Machine-learning estimates, not calculations

When P6/mmm ScB2(11-20) on P-3m1 Tm2O2S(01-11) is calculated with estimated r2SCAN+rVV10 (remark: this method failed a lab check: work of separation), the work of separation is 1.96 J/m². We ran estimated r2SCAN+rVV10 on ZrGe2(021) [Cmcm] on a TlInS2(10-12) [P6_3/mmc] substrate (remark: this method failed a lab check: work of separation) and found that its work of separation is 0.92 J/m². We ran estimated r2SCAN+rVV10 on NbGe2(0001) [P6_222] on a RuAl(111) [Pm-3m] substrate and found that its work of separation is 4.47 J/m². When WB(001) [I4_1/amd] on a Ru(10-11) [P6_3/mmc] substrate is calculated with estimated r2SCAN+rVV10, the work of separation is 5.55 J/m².